ML-r2SCAN+rVV10 with HSE06 band edges gives the TiN (001)–Si₂N₂O (010) interface an Ec − EF at the interface of 3.71 eV.

ML-r2SCAN+rVV10 with HSE06 band edges predicts that the Pt₃Sn (111)–YVO₄ (110) interface has an Ec − EF at the interface of 0.61 eV.

ML-r2SCAN+rVV10 with HSE06 band edges gives the TiAl (101)–BaWO₄ (001) interface an Ec − EF at the interface of 1.36 eV.

ML-r2SCAN+rVV10 with HSE06 band edges gives the Ni (111)–MgGa₂O₄ (001) interface an Ec − EF at the interface of 1.68 eV.

ML-r2SCAN+rVV10 with HSE06 band edges gives the Ni (001)–LaGaO₃ (120) interface an Ec − EF at the interface of 2.40 eV.

ML-r2SCAN+rVV10 with HSE06 band edges predicts that the Ru (0001)–ZnTiO₃ (0001) interface has an Ec − EF at the interface of 1.81 eV.

ML-r2SCAN+rVV10 with HSE06 band edges gives the Na (110)–PbWO₄ (001) interface an Ec − EF at the interface of 0.49 eV.

ML-r2SCAN+rVV10 with HSE06 band edges gives the CuPd (110)–YF₃ (001) interface an Ec − EF at the interface of 4.82 eV.

ML-r2SCAN+rVV10 with HSE06 band edges gives the K (110)–tetragonal zirconia-type ZrO₂ (101) interface an Ec − EF at the interface of 0.39 eV.

ML-r2SCAN+rVV10 with HSE06 band edges predicts that the Ni (111)–V₂O₅ (001) interface has an Ec − EF at the interface of 0.48 eV.

ML-r2SCAN+rVV10 with HSE06 band edges predicts that the Rh (111)–Na₂O (110) interface has an Ec − EF at the interface of 1.14 eV.

ML-r2SCAN+rVV10 with HSE06 band edges gives the Ir (111)–corundum-type Ga₂O₃ (01−12) interface an Ec − EF at the interface of 1.70 eV.

ML-r2SCAN+rVV10 with HSE06 band edges predicts that the In (101)–LiAlO₂ (100) interface has an Ec − EF at the interface of 2.12 eV.

ML-r2SCAN+rVV10 with HSE06 band edges gives the Bi (0001)–V₂O₅ (001) interface an Ec − EF at the interface of 0.55 eV.

ML-r2SCAN+rVV10 with HSE06 band edges predicts that the Zn (0001)–CeO₂ (110) interface has an Ec − EF at the interface of 0.90 eV.

ML-r2SCAN+rVV10 with HSE06 band edges predicts that the Au (111)–WO₃ (001) interface has an Ec − EF at the interface of 0.41 eV.